Machine-learning estimates, not calculations

Formula, Method, Remark, Result
P4/mbm Hf3Si2(100) on Pnnm RuP2(010), ML-estimated r²SCAN+rVV10, this method failed a lab check: work of separation, ideal work of separation (W_sep) 3.05 J m-2
cesium oxide (0001) [R-3m]/zirconia(100) [Pca21] junction, ML-estimated r²SCAN+rVV10, -, ideal work of separation (W_sep) 0.48 J m-2
PtSn(10-10) [P63/mmc]/zirconium ditelluride (0001) [P-3m1] junction, ML-estimated r²SCAN+rVV10, -, ideal work of separation (W_sep) 0.55 J m-2
TbZn(110) [Pm-3m]/BiGaO3(001) [Pcca] junction, ML-estimated r²SCAN+rVV10, this method failed a lab check: work of separation, ideal work of separation (W_sep) 2.32 J m-2
tin disulfide (0001) [P-3m1]/praseodymium oxyselenide (0001) [P-3m1] junction, ML-estimated r²SCAN+rVV10, -, ideal work of separation (W_sep) 0.47 J m-2
silver subfluoride (01-11) [P-3m1]/tungsten carbide (10-11) [P-6m2] junction, ML-estimated r²SCAN+rVV10, -, ideal work of separation (W_sep) 2.61 J m-2
Fm-3m LaSe(100) on Fm-3m LaSb(100), ML-estimated r²SCAN+rVV10, -, ideal work of separation (W_sep) 0.79 J m-2
Fm-3m NiSi2(110) on Pnma ZrPtGe(100), ML-estimated r²SCAN+rVV10, -, ideal work of separation (W_sep) 3.42 J m-2
BaNb7O9(001) [P4/mmm]/copper(110) [Fm-3m] junction, ML-estimated r²SCAN+rVV10, -, ideal work of separation (W_sep) 1.43 J m-2
Ni3Sn4(001) [C2/m]/VRh3(110) [Pm-3m] junction, ML-estimated r²SCAN+rVV10, -, ideal work of separation (W_sep) 3.62 J m-2
Zr5Ge3(10-10) [P63/mcm]/aluminum(100) [Fm-3m] junction, ML-estimated r²SCAN+rVV10, -, ideal work of separation (W_sep) 3.35 J m-2
interface between magnesium(0001) and carbon(0001) (graphite structure), ML-estimated r²SCAN+rVV10, this method failed its lab check, separation work 0.27 J m-2
cobalt(111) [Fm-3m]/scandium monogermanide (001) [Cmcm] junction, ML-estimated r²SCAN+rVV10, -, ideal work of separation (W_sep) 2.86 J m-2
Co2MnSn(100) [Fm-3m]/barium fluoride (110) [Fm-3m] junction, ML-estimated r²SCAN+rVV10, this method failed a lab check: work of separation, ideal work of separation (W_sep) 0.68 J m-2
barium hydride chloride (001) [P4/nmm]/KNdTe2(10-11) [R-3m] junction, ML-estimated r²SCAN+rVV10, -, ideal work of separation (W_sep) 0.24 J m-2
silver bromide (110) [Fm-3m]/potassium auride oxide (110) [Pm-3m] junction, ML-estimated r²SCAN+rVV10, -, ideal work of separation (W_sep) 0.74 J m-2